Estimates, from a fitted model

# ML-estimated temperature of fusion [K]; ML-estimated volume per atom [Å³/atom]; ML-estimated bulk modulus K [gigapascals]; ML-estimated formation enthalpy [eV/atom]
GdO, 2836 14.8 150 -3.13
CuIn2Se3Cl, 1041 26 32.4 -0.68
Pd9As2, 1266 14.8 160 -0.27
Eu0.91Ba0.09O, 2220 17.5 102 -3.13
Al12Tc, 1154 16.5 90 -0.17
Fe3Al2S2, 1451 13.4 119 -0.55
Zr5Y3, 1653 27 64 -0.07
KH3Zn, 589 15.2 18.0 -0.24
RbYb2HS4, 1354 22 46.9 -1.72
OSb2, 901 22 52 -0.70
Dy2BeO4, 2247 12.8 147 -3.64
Sr2In (space group Pnma, No. 62), 1036 40 23.5 -0.38
LiIn0.9Al0.1S2, 1250 22 41.1 -1.13
Ba9Ta5Ga3Sn15, 1324 30 46.0 -0.52
Cs3EuCl6, 968 38 14.7 -2.38
VCl5, 319 26 9.5 -1.08
SmBSbAs, 1424 21 85 -0.61
HgSiPbS4 (space group Ama2), 1037 24 35.7 -0.58
C3K5As3O4, 789 22 19.1 -1.00
DyPd2P (space group P63/mmc, No. 194), 1631 17.2 128 -1.13
RbSn2I8Cl, 500 43 10.1 -0.69
Se0.95Sb0.05, 533 28 15.7 0.01
Rb3TbCl6, 1073 35 16.1 -2.42
Ca2Si5Pt3, 1639 17.2 134 -0.84